Estimated by a model fitted to DFT

Q: What does ML-hybrid DFT (HSE06) give for the Sc_Hf-Mn_i complex in polar orthorhombic HfO2 (#29)?
A: The binding energy (positive if they attract) (Sc_Hf(-1) + Mn_i(-2) → Sc_Hf–Mn_i(-3)) is -0.04 eV.

Task: estimate the ML-estimated hybrid DFT (HSE06) result for the P_Ga-P_N complex in α-GaN.
Answer: binding energy (positive if they attract) (Fermi level at mid-gap) 0.46 eV

Task: estimate the ML-predicted hybrid DFT (HSE06) result for the C_Al-P_Al complex in alpha-Al2O3 (remark: shallow levels aren't counted).
Answer: transition level above valence band (-1/-3) 5.9 eV

Task: estimate the ML-estimated hybrid DFT (HSE06) result for the complex formed by a substitutional As impurity at the C site and a substitutional vanadium impurity at the Si site in 4H-SiC.
Answer: binding energy (positive if they attract) (As_C(+1) + vanadium_Si(0) → As_C–vanadium_Si(+1)) 0.73 eV

Q: What does ML-predicted hybrid DFT (HSE06) give for the S_Si-Fe_i complex in diamond cubic Si (#227) (remark: shallow levels aren't counted)?
A: The transition level below conduction band (+1/0) is 0.46 eV.

Q: What does ML-predicted hybrid DFT (HSE06) give for the I_O-F_i complex in cubic In2O3?
A: The binding energy (positive if they attract) (I_O(+2) + F_i(0) → I_O–F_i(+2)) is 1.46 eV.

Task: estimate the estimated hybrid DFT (HSE06) result for the complex formed by a substitutional Hf impurity at the In site and interstitial vanadium in InGaZnO4 (#10) (alloy in an ordered configuration).
Answer: binding energy (positive if they attract) (Hf_In(+1) + vanadium_i(+2) → Hf_In–vanadium_i(+3)) -0.55 eV

Q: What does ML-hybrid DFT (HSE06) give for the Ga_O-Ta_Zr complex in monoclinic ZrO2 (#14) (remark: shallow levels aren't counted)?
A: The transition level below conduction band (-1/-2) is 0.28 eV.

Q: What does estimated hybrid DFT (HSE06) give for the Cl_O-Mn_i complex in rutile SnO2?
A: The binding energy (positive if they attract) (Cl_O(+1) + Mn_i(+4) → Cl_O–Mn_i(+5)) is -1.53 eV.

Q: What does ML-DFT (r2SCAN) give for vacancy-mediated In diffusion on the Zn sublattice in wurtzite ZnO (q = -1)?
A: The migration barrier is 1.18 eV.

Q: What does estimated hybrid DFT (HSE06) give for the Ca_Ti-Sn_Ti complex in anatase TiO2 (#141)?
A: The binding energy (positive if they attract) (between neutral defects) is 0.1 eV.

Q: What does estimated hybrid DFT (HSE06) give for the Cd_Zr-Sr_Hf complex in ordered Hf0.5Zr0.5O2 (#7) (alloy in an ordered configuration)?
A: The binding energy (positive if they attract) (Fermi level at mid-gap) is -0.46 eV.

Task: estimate the surrogate hybrid DFT (HSE06) result for the Na_Ga-V_O complex in monoclinic Ga2O3 (remark: shallow levels aren't counted).
Answer: transition level above valence band (+1/0) 0.76 eV